A fitted model's guesses for real and hypothetical materials

When Ga2BiIrO8 (space group Cmmm) is calculated with ML-r2SCAN shifted to the HSE06 gap, the refractive index extrapolated to infinite wavelength is 2.63.

We ran ML-r2SCAN+rVV10 on RbLiThSe3 (space group Cmcm) and found that its vibrational free energy at 600 K is -193 meV/atom.

We ran ML-HSE on Tb2Zr2O5Se2 (space group I4/mmm) and found that its sub-gap reflectivity R is 0.150.

We ran ML-r²SCAN on Y3PdAg (space group Cmcm) and found that its P-wave velocity V_P is 4.08 km/s.